tetragonal YNi₂Ge₂ (I4/mmm) by ML-r2SCAN => mean imaginary part of the interband dielectric function from 800 to 2500 nm 22.3
orthorhombic MgV₈O₂₀ (Cmmm) by ML-r2SCAN+U => mean imaginary part of the interband dielectric function from 800 to 2500 nm 1.6